Estimates, from a fitted model

For each compound: ML-estimated thermal conductivity [W/(m K)]; ML-estimated elastic modulus [gigapascals]
Cu0.08Ca3.92ErB3O10 = 2.4 114
intermetallic Co2CuBi = 16 127
intermetallic Cr2GaCo = 14 219
LiYbZnS3 = 2.4 73
NaHg3BrCl6 = 0.33 18.1
rubidium tantalum sulfide Rb3TaS4 = 0.9 18.7
Sn0.73Al0.27O2 = 29 283
Cl9Cs2Fe2Rb = 0.9 18.0